Output of a DFT surrogate for known or invented materials (not simulated directly)

monolayer BiOI on Ag(110) by ML-r2SCAN+rVV10 → unrelaxed work of separation 0.52 J/m²
Cu1 Mn2 (001) surface [I4/mmm, #139] by ML-r2SCAN → work function 3.92 eV
NbTaC2 [P4/mmm] by ML-r2SCAN → mean linear thermal expansion at 300 K 6.6 ppm/K
hexagonal Ru(10-10) on a rhombohedral ZnSnF6(01-12) substrate by ML-r2SCAN+rVV10 with HSE06 band edges (remark: this method failed a lab check) → electron barrier 0.52 eV